| Crystal | Symmetry | Functional | Remark | Result |
|---|---|---|---|---|
| amorphous Ge21As28Se51 | - | ML-r²SCAN with HSE06's shift | a learned potential made the glass; this method failed a lab check | predicted Tauc optical gap 1.39 eV |
| Br11Cs8LiNa2 | Cc | ML-HSE | - | predicted energy band gap 5.27 eV |
| F9HgRb3Zn2 | P-3m1 | ML-r²SCAN | - | effective mass of electrons 0.51 m0 |
| amorphous Hf0.53Zr0.47O0.615N0.923 | - | ML-r²SCAN | a learned potential made the glass | static dielectric constant 28.1 |
| Ge in Cu at 800 K | - | ML-r²SCAN | - | free energy change per solute atom on segregation from the bulk to grain boundaries -0.38 eV |
| amorphous 90.1SiO2·4.9Y2O3·3.3Al2O3·1.6Ta2O5 | - | an ML model of a learned potential | - | mass density (ρ) 2.59 g/cm^3 |
| cubic LaMg(110) on top of tetragonal Ba2ZnN2(001), lattice match 2 | - | ML-r²SCAN+rVV10 with HSE06 band edges | this method failed a lab check | Schottky barrier height for electrons 0.27 eV |
| amorphous Si55Sr19Al16Mg10 oxide | - | ML-r²SCAN+rVV10 | a learned potential made the glass | modulus of elasticity in tension 73 GPa |
| Fe2MoSi(1 0 3) surface | P4/mmm | ML-r²SCAN+rVV10 | - | surface energy γ 2.74 J m-2 |
| Ga0.5625In0.4375As/GaAs0.0625P0.75Sb0.1875 on Ge(001) | - | ML-HSE06 with spin–orbit coupling | this method failed a lab check | CBO (GaAs0.0625P0.75Sb0.1875 − In0.4375Ga0.5625As) 0.52 eV |
| amorphous Li31Ge5Se64 | - | ML-r²SCAN+rVV10 | a learned potential made the glass | mass density (ρ) 4.12 g/cm^3 |
| Ga8GePt6 | R-3 | ML-r²SCAN | - | predicted energy band gap 0.00 eV |